Machine-learning estimates, not calculations

1. hexagonal GeO$_2$, sodium–vacancy complex (Na$_\text{i}$–V$_\text{O}$): ML-predicted DFT-HSE06 pair binding energy for Fermi level at the host's own trapped hole's level (isolated defects minus complex) -0.97 eV
2. C (Fd$\bar{3}$m, cubic), beryllium–boron complex (Be$_\text{i}$–B$_\text{C}$): ML-estimated DFT-HSE06 (remark: shallow levels aren't counted) acceptor ionization energy (0/1-) 4.83 eV
3. SiC (P63mc), S migration by the vacancy mechanism, 4H, on C's site, paired with a vacancy of C, charge 0: estimated DFT-HSE06 migration barrier 3.94 eV
4. B1 MgO, vacancy–phosphorus complex (V$_\text{O}$–P$_\text{Mg}$): ML-DFT-HSE06 pair binding energy for P$_\text{Mg}^{3+}$ + V$_\text{O}^{2+}$ -> (P$_\text{Mg}$-V$_\text{O}$)$^{5+}$ (isolated defects minus complex) -1.79 eV
5. cubic ZnTe, sodium–manganese complex (Na$_\text{i}$–Mn$_\text{i}$): estimated DFT-HSE06 pair binding energy for neutral pair from neutral constituents (isolated defects minus complex) 0.62 eV
6. beta-Ga2O3 (C2/m), In on Ga's site next to Li on Ga's site: estimated DFT-HSE06 pair binding energy for neutral pair from neutral constituents (isolated defects minus complex) 0.08 eV
7. wurtzite AlN (P63mc), Fe on Al's site next to Mn on Al's site: ML-DFT-HSE06 pair binding energy for Fe$_\text{Al}^{0}$ + Mn$_\text{Al}^{1+}$ -> (Fe$_\text{Al}$-Mn$_\text{Al}$)$^{1+}$ (isolated defects minus complex) 0.22 eV
8. wurtzite GaN (P63mc), Li on Ga's site next to Nb on Ga's site: surrogate DFT-HSE06 pair binding energy for p-type limit, E$_F$ = E$_v$ (isolated defects minus complex) 0.8 eV
9. θ-Al$_2$O$_3$, complex of vanadium in an interstitial position and lanthanum incorporated on the aluminum sublattice: estimated DFT-HSE06 pair binding energy for La$_\text{Al}^{0}$ + vanadium$_\text{i}^{1+}$ -> (La$_\text{Al}$-vanadium$_\text{i}$)$^{1+}$ (isolated defects minus complex) 0.3 eV
10. monoclinic ZrO$_2$, oxygen–calcium complex (O$_\text{i}$–Ca$_\text{Zr}$): ML-predicted DFT-HSE06 (remark: shallow levels aren't counted) transition level ε(2-/4-) measured from the VBM 2.89 eV
11. beta-Si$_3$N$_4$, scandium–manganese complex (Sc$_\text{Si}$–Mn$_\text{Si}$): ML-estimated DFT-HSE06 pair binding energy for Mn$_\text{Si}^{1+}$ + Sc$_\text{Si}^{1-}$ -> (Mn$_\text{Si}$-Sc$_\text{Si}$)$^{0}$ (isolated defects minus complex) 0.83 eV
12. diamond-cubic Si, interstitial arsenic (As$_\text{i}$) diffusion, +3 charge state: surrogate DFT-r2SCAN migration barrier 1.18 eV
13. HfO2 (Pca21), Ca on Hf's site next to W on Hf's site: ML-predicted DFT-HSE06 pair binding energy for Ca$_\text{Hf}^{0}$ + W$_\text{Hf}^{2+}$ -> (Ca$_\text{Hf}$-W$_\text{Hf}$)$^{2+}$ (isolated defects minus complex) 0.39 eV
14. zinc blende GaAs, carbon–niobium complex (C$_\text{i}$–Nb$_\text{Ga}$): estimated DFT-HSE06 pair binding energy for Nb$_\text{Ga}^{0}$ + C$_\text{i}^{0}$ -> (Nb$_\text{Ga}$-C$_\text{i}$)$^{0}$ (isolated defects minus complex) 0.87 eV
15. α-quartz SiO$_2$, sodium–boron complex (Na$_\text{Si}$–B$_\text{Si}$): ML-estimated DFT-HSE06 pair binding energy for neutral pair from neutral constituents (isolated defects minus complex) 2.49 eV
16. tetragonal SrTiO3 (I4/mcm), Be on Sr's site next to Ga on O's site: ML-estimated DFT-HSE06 pair binding energy for Be$_\text{Sr}^{0}$ + Ga$_\text{O}^{1-}$ -> (Be$_\text{Sr}$-Ga$_\text{O}$)$^{1-}$ (isolated defects minus complex) 1.24 eV
17. InGaZnO$_4$ (P2/m, monoclinic), vacancy–silver complex (V$_\text{Ga}$–Ag$_\text{In}$), an ordered alloy: ML-DFT-HSE06 pair binding energy for Ag$_\text{In}^{2-}$ + V$_\text{Ga}^{3-}$ -> (Ag$_\text{In}$-V$_\text{Ga}$)$^{5-}$ (isolated defects minus complex) -1.79 eV
18. zinc blende AlAs, interstitial phosphorus (P$_\text{i}$) diffusion, +3 charge state: ML-DFT-HSE06 migration barrier 1.37 eV
19. rhombohedral LaAlO$_3$, interstitial bismuth (Bi$_\text{i}$) diffusion, +1 charge state: estimated DFT-HSE06 migration barrier 1.16 eV
20. h-BN, manganese–phosphorus complex (Mn$_\text{i}$–P$_\text{N}$): ML-DFT-HSE06 pair binding energy for P$_\text{N}^{0}$ + Mn$_\text{i}^{1-}$ -> (P$_\text{N}$-Mn$_\text{i}$)$^{1-}$ (isolated defects minus complex) 2.44 eV
21. zircon-type ZrSiO$_4$, interstitial nitrogen (N$_\text{i}$) diffusion, +1 charge state: ML-predicted DFT-r2SCAN migration barrier 1.76 eV
22. diamond-cubic Ge (Fd-3m), Sn on Ge's site next to interstitial N: ML-DFT-HSE06 pair binding energy for Sn$_\text{Ge}^{0}$ + N$_\text{i}^{1-}$ -> (Sn$_\text{Ge}$-N$_\text{i}$)$^{1-}$ (isolated defects minus complex) 0.08 eV
23. Sc2O3 (Ia-3), As migration by the interstitial mechanism, bixbyite, charge +1: ML-predicted DFT-r2SCAN migration barrier 1.32 eV
24. A-La$_2$O$_3$, sodium–copper complex (Na$_\text{i}$–Cu$_\text{i}$): ML-predicted DFT-HSE06 (remark: shallow levels aren't counted) acceptor ionization energy (0/1-) 5.26 eV